Surrogate-model predictions

Calculations on the B-ended aluminium diboride-type YB₂(0001)–Fe(110) interface with estimated r²SCAN+rVV10 (remark: this method has passed no lab check, and failed one on pairs that react) yield an interfacial work of separation of 5.71 J/m2.

With estimated r²SCAN+rVV10, we obtain for P63/mmc TaS2(0001) on C2/c BiVO4(110) (remark: this method failed a lab check: work of separation) an interfacial work of separation of 0.34 J/m2.

Calculations on Pmmn CuTe(001) on I4/mmm OsAl2(110) with estimated r²SCAN+rVV10 (remark: this method failed a lab check: work of separation) yield an interfacial work of separation of 1.41 J/m2.

Calculations on TiRe(110)/FeRh(110) with estimated r²SCAN+rVV10 yield an interfacial work of separation of 5.71 J/m2.